These calculated values have been blurred a little, so none is exact.

In this work, the E_v(film) - E_v(substrate) for R3m InSe(0001) on Pnma GeS(001) at the approximate r2SCAN+rVV10 with HSE06 band edges level is -0.61 eV.
When Sb2Se3(100)/CdTe(110) is treated with approximate r2SCAN+rVV10 with HSE06 band edges, the E_v(film) - E_v(substrate) is about -0.27 eV.
The approximate r2SCAN+rVV10 with HSE06 band edges number for the E_v(film) - E_v(substrate) of Pm-3m PbTiO3(100) on C2/m In2Si2O7(110) is about 3.41 eV.
System: tetragonal GeO2(110)/LaLuO3(001); functional: approximate r2SCAN+rVV10 with HSE06 band edges; E_v(film) - E_v(substrate): about -0.29 eV.
The E_v(film) - E_v(substrate) that approximate r2SCAN+rVV10 with HSE06 band edges assigns to P-6m2 InSe(0001) on P41212 SiO2(001) is 2.98 eV.
For InSb(110)/NdSF(001) (remark: 4f levels left out), the approximate r2SCAN+rVV10 with HSE06 band edges E_v(film) - E_v(substrate) is 2.00 eV.
For the E_v(film) - E_v(substrate) for Pm-3m CsCl(110) on P-4m2 AlGaAs2(100) [zincblende (110)], the approximate r2SCAN+rVV10 with HSE06 band edges value is about -3.69 eV.
For hexagonal MoS2(0001)/ScVO4(101), approximate r2SCAN+rVV10 with HSE06 band edges gives the E_v(film) - E_v(substrate) as about 1.85 eV.
If approximate r2SCAN+rVV10 with HSE06 band edges is used for CeO2(111)/Ge2Sb2Te5(0001), the resulting E_v(film) - E_v(substrate) is about -3.26 eV.
